Neural-network predictions for possibly hypothetical materials

bilayer of CaC<sub>4</sub>N<sub>2</sub>H<sub>4</sub>Cl<sub>2</sub> / ML-r2SCAN+rVV10 (remark: this method failed a lab check) / separation energy per unit area 0.327 J/m2
Tl in the Al matrix (T = 800 K) / ML-r2SCAN / free energy of grain boundary segregation -0.74 eV
melt-quenched amorphous germanium-arsenic-antimony (25 at.% Ge, 67 at.% As and 8 at.% Sb) / ML-r2SCAN (remark: a learned potential made the glass) / dielectric constant κ (static) 19.6
amorphous Mg50K38P12 oxide / ML-r2SCAN (remark: a learned potential made the glass) / dielectric constant κ (static) 8.5
junction between β-AlGaO<sub>3</sub> and β-(Al<sub>0.375</sub>Ga<sub>0.625</sub>)<sub>2</sub>O<sub>3</sub> on β-Al<sub>0.25</sub>In<sub>0.25</sub>Ga<sub>1.5</sub>O<sub>3</sub>(−201) / an ML model of a dielectric-dependent hybrid+SOC (remark: this method failed a lab check) / valence band offset E<sub>v</sub>(β-AlGaO<sub>3</sub>) − E<sub>v</sub>(β-Al<sub>0.75</sub>Ga<sub>1.25</sub>O<sub>3</sub>) -0.07 eV
Cs<sub>2</sub>CrSb<sub>2</sub>Te [C2/c] / ML-r2SCAN+rVV10 / estimated band gap E<sub>g</sub> 0.00 eV
Mn<sub>8</sub>RuPt<sub>7</sub> (221) [C2/m] / ML-PBEsol / WF 4.90 eV
KAgO(211) [I4/mmm]/MgPdF<sub>6</sub>(01-12) [R-3] / ML-r2SCAN+rVV10 (remark: this method failed a lab check) / work of separation per unit area 0.88 J/m2
film of distrontium germanide (010) [Pnma] on Si<sub>3</sub>Ge(110) [P-4m2] [diamond structure (100)] / ML-r2SCAN+rVV10 with HSE06 band edges / valence band offset E<sub>v</sub>(Sr<sub>2</sub>Ge) − E<sub>v</sub>(Si<sub>3</sub>Ge) 0.05 eV
CsTbS<sub>2</sub> [R-3m], Tm on the Tb site (Tm<sub>Tb</sub>) / ML-r2SCAN+rVV10 with HSE06 band edges (remark: further charges may be stable; 4f levels left out) / (0/+1) charge transition level above the VBM 0.07 eV
(C<sub>2</sub>H<sub>10</sub>N<sub>2</sub>)Br<sub>2</sub> [C2/m] / ML-HSE06 / optical dielectric constant 2.77
melt-quenched amorphous Ti-Ta-Ba-O (cation ratio Ti:Ta:Ba = 70:26:4) / ML-r2SCAN+rVV10 (remark: a learned potential made the glass) / ρ 5.25 g/cm³